However they are worded, all statements below give machine-learned estimates of the named method's results, not calculations or measurements. Some random noise has been added.

Next is the CuZn(110)/baddeleyite-type HfO2(111) interface with 0.75 ML of O (remark: this method failed a lab check: a work of adhesion's change between two substrates), where estimated r2SCAN+rVV10 puts the relaxed work of separation at about 1.9 J/m2.
In the case of the Nb(110)/rutile-type SnO2(100) stack with 5.5 B atoms per square nanometre between the layers (remark: this method failed a lab check: a work of adhesion's change between two substrates), the work of separation (relaxed, with the impurity staying on whichever surface gives the lower energy) from estimated r2SCAN+rVV10 is about 2.52 J/m².
Entry for an overlayer of NiAl(110) on rhombohedral oxyfluoride-type YOF(0001) with Cr at 4.0 atoms per nm² at the buried interface (remark: not checked against measurements): estimated r2SCAN relaxed separation energy per unit area = 0.5 J/m2.
For a system consisting of the Nb(110)/Ta2C(0001) (anti-CdI2 structure) interface with 3.0e14 Si atoms per square centimetre (remark: not checked against measurements), the estimated r2SCAN relaxed work of separation (impurity left on the energetically preferred surface) is about 3.7 J/m2.
This section concerns Ag(111)/Ta3N5(011) (pseudobrookite structure) with 11.6 atoms of Al per square nanometre between film and substrate (remark: not checked against measurements), whose relaxed separation work in estimated r2SCAN is 1.6 J/m2.
In the case of Al(111) bonded to SnO2(110) (rutile structure) with 12.8 N atoms per square nanometre in between (remark: not checked against measurements), the interfacial work of separation from estimated r2SCAN is 2.5 J/m².
With estimated r2SCAN, the relaxed separation energy per unit area for the Rh(111)/lithium niobate-type LiTaO3(10-10) interface after the addition of 11.4 atoms/nm² of N (remark: not checked against measurements) is 0.2 J/m2.
We report the estimated r2SCAN relaxed work of separation for the interface between W(110) and fluorite-type ThO2(111) containing a sheet density of 9.2e14 H atoms per cm² (remark: not checked against measurements) as about 0.5 J/m².
Evaluating the relaxed adhesion energy (work per area to split the interface, minimized over which surface keeps the impurity) for TiAl(101)/β-YF3-type YF3(010) with N at 5.4 atoms per nm² between film and substrate (remark: not checked against measurements) with estimated r2SCAN gives 0.8 J/m2.
For an overlayer of Pt(001) on monoclinic tungsten trioxide-type WO3(010) with 3.6 atoms/nm² of S at the buried interface (remark: this method failed a lab check: a work of adhesion's change between two substrates), the relaxed separation work expected from estimated r2SCAN+rVV10 is 0.35 J/m2.
